Compound, Symmetry, Case, Theory, Remark, Result
monoclinic sodium silver zirconium sulfide (NaAgZrS₃), P2₁/m, (111̄) surface plane, ML-r2SCAN meta-GGA, -, ionization potential 4.7 eV
GaN(0001)–Nb₄N₅ interface, -, -, ML-r2SCAN with HSE06 band edges, this method failed a lab check, electron barrier 0.9 eV